# Surrogate-model predictions for possibly hypothetical materials (not first-principles results)

crystal, method, remark, work of interfacial separation per unit area [J m-2]
RuAl(110) in contact with C-terminated W2C(110), ML-r²SCAN+rVV10, this method failed a lab check, 3.69
Mo(110) in contact with LiAlO2(100), ML-r²SCAN+rVV10, this method failed a lab check, 0.95